Estimated by a model fitted to DFT

At the ML-estimated HSE06 level, Al on Si's site next to Cl on C's site in 4H-SiC (space group P63mc) shows a reaction energy gain for Al_Si(-1) + Cl_C(-1) → Al_Si–Cl_C(-2) of 0.58 eV.